Machine-learning estimates, not calculations

Calculations on Si occupying one Hf site as a nearest neighbour of interstitial C in monoclinic HfO2 (P21/c) with ML-predicted HSE06 (remark: shallow levels aren't counted) yield a location of ε(-3/-4) above the valence band edge of 5.53 eV.

With surrogate HSE06, we obtain for the F_i defect immediately neighbouring a single Li interstitial in alpha-quartz SiO2 (P3221) (remark: shallow levels aren't counted) a +1/0 level, VBM-referenced of 0.77 eV.